Task: estimate the ML-r2SCAN+rVV10 result for a (100) slab of TbLu3Br6 in P2/m, No. 10.
Answer: specific surface energy 0.15 J/m²

Task: estimate the ML-GGA-PBEsol result for a (110) slab of VCu2 in I4/mcm, No. 140.
Answer: specific surface energy 2.29 J/m²

Q: What does ML-r2SCAN+rVV10 give for the (001) surface of BS2 in P21/c?
A: The specific surface energy is 0.12 J/m².

Task: estimate the ML-r²SCAN result for the (11-1) surface of CuMnScSe3 in P21/m.
Answer: specific surface energy 0.36 J/m²

Task: estimate the ML-r2SCAN+rVV10 result for a (01-12) slab of AlZn2B3O8 in R-3, No. 148.
Answer: specific surface energy 1.29 J/m²

Task: estimate the ML-r2SCAN+rVV10 result for a (010) slab of CaGa2S4 in P2_1/c, No. 14.
Answer: specific surface energy 0.59 J/m²

Task: estimate the ML-r²SCAN result for a (10-10) slab of Zr2Cr3Si in P6_3/mmc, No. 194.
Answer: specific surface energy 2.03 J/m²

Q: What does ML-r²SCAN give for a (100) slab of CaRh2Pd2 in P4/nmm, No. 129?
A: The specific surface energy is 1.48 J/m².

Q: What does ML-r2SCAN+rVV10 give for a (112) slab of Cs2CaMgBi2 in P-4m2, No. 115?
A: The specific surface energy is 0.40 J/m².

Task: estimate the ML-r²SCAN result for the (21-31) surface of NiGa6 in R-3.
Answer: specific surface energy 0.66 J/m²

Q: What does ML-r²SCAN give for a (11-1) slab of MnP2O5 in P2_1/c, No. 14?
A: The specific surface energy is 0.44 J/m².

Task: estimate the ML-r2SCAN+rVV10 result for a (20-21) slab of ordered BaAgSb0.5P0.5 in P-6m2, No. 187.
Answer: specific surface energy 0.77 J/m²